Formula & Space group & Case & Method & Remark & Result \\
\hline
amorphous Zn$_{0.8}$La$_{0.13}$Ti$_{0.07}$O$_{1.14}$ & - & - & ML-r²SCAN+rVV10 & a learned potential made the glass & Young's modulus 87 GPa \\
SrSc$_{3}$NbF$_{15}$ & P2$_{1}$, #4 & (100)-oriented surface, from the bulk band edges & ML-r²SCAN & - & ionization potential (IP) 5.02 eV \\
FePd$_{9}$Bi$_{2}$ & P4/mmm, #123 & (110)-oriented surface & ML-r²SCAN & - & work function 4.40 eV \\
amorphous silicon barium aluminum oxynitride (Ba/(Si+Ba+Al) = 0.33, Al/(Si+Ba+Al) = 0.32, N/(N+O) = 0.41) & - & - & ML-r²SCAN & a learned potential made the glass & low-frequency dielectric constant 11.4 \\
Cu$_{4}$InSn & F-43m, #216 & Sn/In site exchange, charge: 0 & ML-r²SCAN & - & energy cost of swapping two nearby atoms 0.09 eV \\
Si$_{4}$Pt$_{3}$ & Pnma, #62 & (100)-oriented surface & ML-RPBE & - & ΔE_CH$_{3}$* (RPBE) -0.04 eV \\
ZrTa$_{2}$C$_{2}$ & P-3m1, #164 & - & ML-r²SCAN & - & plasma energy 3.95 eV \\
amorphous W$_{0.92}$La$_{0.08}$O$_{2.88}$ & - & - & ML-r²SCAN with HSE06's shift & a learned potential made the glass; this method failed a lab check & predicted Tauc optical gap 4.03 eV \\
MgBeS2 & P-4m2 & S vacancy & ML-r²SCAN with HSE06 band edges & further charges may be stable & (0/−) thermodynamic transition level above the valence band edge 4.03 eV \\
Sr$_{2}$Ti$_{3}$Ga$_{4}$O$_{11}$F$_{2}$ & Fm-3m, #225 & - & ML-r²SCAN & - & predicted E$_{gap}$ 1.15 eV \\
trigonal BeF$_{2}$ (10-10) grown on SiO$_{2}$ (101) (I-42d) & - & - & ML-r²SCAN+rVV10 & this method failed a lab check & work per unit area to separate the interface into two free surfaces 2.41 J m⁻² \\
cubic AlP (110) grown on tetragonal MgAs$_{4}$ (100) & - & - & ML-r²SCAN+rVV10 & this method failed a lab check & work per unit area to separate the interface into two free surfaces 0.68 J m⁻² \\